Surrogate-model predictions for known or invented materials (not first-principles results).

We ran ML-r2SCAN+rVV10 on the AuSn$_4$(010) [Ccce]/PdS(101) [P4$_2$/m] interface (remark: this method failed a lab check) and found that its ideal work of separation is 1.5 J/m².

We ran ML-r²SCAN on a (010) slab of BaAu$_2$(SO$_4$)$_4$ (C2/m) and found that its surface energy γ is 0.2 J/m².

When Ag vacancy in Ag2PdCr2S6 (C2/m) (in the growth that favours it most) is calculated with ML-r2SCAN+rVV10 with HSE06 band edges (remark: further charges may be stable), the formation energy with the Fermi level at midgap is 0.5 eV.

When C$_8$H$_{11}$ClOPtS (P$\bar{1}$) is calculated with ML-r2SCAN+rVV10, the effective mass of electrons is 5 m_0.

When the KTaO$_3$/LaScO$_3$ heterojunction (substrate: KNbO$_3$(001)) is calculated with an ML model of a dielectric-dependent hybrid + SOC (remark: this method failed a lab check), the VBO (KTaO$_3$ relative to LaScO$_3$) is -0.1 eV.

We ran ML-r2SCAN+rVV10 with HSE06 band edges on Cu(111) [Fm$\bar{3}$m] on a Ga$_3$PO$_7$(11$\bar{2}$0) [R3m] substrate, coincidence cell 2 (remark: this method failed a lab check) and found that its n-type barrier height is 2.1 eV.

We ran ML-r2SCAN+rVV10 on a RuAl(110) coating on Mo$_5$Si$_3$(101) (remark: this method failed a lab check) and found that its ideal work of separation is 4.3 J/m².

We ran an ML model of a learned potential on amorphous InSiO$_x$ (In:Si = 51:49) and found that its dens. is 3.7 g/cc.

When monolayer WSSe (Se side down) on an Ir(100) electrode is calculated with ML-r2SCAN+rVV10, the unrelaxed work of separation W$_{sep}$ is 1.4 J/m².

We ran ML-r2SCAN with HSE06's shift on amorphous Sr45Si38Na17 oxide (remark: a learned potential made the glass; this method failed a lab check) and found that its estimated Tauc gap energy E$_T$ is 5.3 eV.

When K$_3$LuO$_4$(OCs)$_2$·2H$_2$O (P2$_1$/c) is calculated with ML-r²SCAN (remark: without LO-TO splitting), the highest optical phonon frequency at Γ is 3775 1/cm.

We ran ML-r²SCAN on CsBC4O8 (Cmcm) and found that its effective mass of electrons is 8 m_0.

When the In$_{0.25}$Al$_{0.1875}$Ga$_{0.5625}$P/In$_{0.5}$Al$_{0.5}$As$_{0.0625}$P$_{0.9375}$ heterojunction (substrate: Ge(001)) is calculated with ML-HSE06 + SOC (remark: this method failed a lab check), the VBO (In$_{0.25}$Al$_{0.1875}$Ga$_{0.5625}$P relative to In$_{0.5}$Al$_{0.5}$As$_{0.0625}$P$_{0.9375}$) is 0.2 eV.

When N replacing O in KErO$_2$ (R$\bar{3}$m) (in the growth limit that most favours this defect) is calculated with ML-r2SCAN with HSE06 band edges (remark: further charges may be stable), the formation energy with the Fermi level at midgap is 1.8 eV.

We ran ML-r²SCAN on the (100) surface of La5V5S13 (P4/m) and found that its work function φ is 3.9 eV.

We ran an ML model of a dielectric-dependent hybrid + SOC on the BiGaO$_3$/AgSb$_{0.75}$Ta$_{0.25}$O$_3$ heterojunction (substrate: NdLuO$_3$(001)) (remark: this method failed a lab check) and found that its CBO (AgTa$_{0.25}$Sb$_{0.75}$O$_3$ relative to BiGaO$_3$) is -1.2 eV.

When a Ce(111) coating on baddeleyite-structured ZrO$_2$(111) is calculated with ML-r2SCAN+rVV10 (remark: this method failed a lab check), the ideal work of separation is 1.7 J/m².

When an Ag(001) coating on WB(110) is calculated with ML-r2SCAN+rVV10 (remark: this method failed a lab check), the ideal work of separation is 2.2 J/m².

We ran ML-HSE on a (10$\bar{1}$) slab of Ac$_2$Al$_{10}$Cu$_5$Ag$_3$O$_{20}$ (C2/c) (from the bulk band edges) and found that its VBM depth below vacuum is 5.0 eV.

We ran ML-r2SCAN+rVV10 on Ca$_4$La$_8$Mn$_3$In$_3$Se$_{21}$ (P4/mmm) and found that its heat of formation is -1.8 eV per atom.

When a (211) slab of AcCu (Pm$\bar{3}$m) is calculated with ML-r²SCAN, the work function φ is 2.7 eV.

We ran ML-HSE on CaPd$_8$S$_{16}$ (P$\bar{3}$m1) and found that its estimated energy gap is 0.1 eV.

We ran ML-HSE06 on a learned potential's paths on Ag vacancy hopping in BaTbAgSe$_3$ (Cmcm) (ion charge: 1, path: the easiest) and found that its migration energy is 1.5 eV.

When CoAl(110) on ZrSi2(001) (C49 structure) is calculated with ML-r2SCAN+rVV10 (remark: this method failed a lab check), the ideal work of separation is 3.3 J/m².